# Surrogate-model predictions

* AuAgK$_{2}$O$_{4}$ [Amm2, no. 38]: ML-r²SCAN hole mass 3.06 mₑ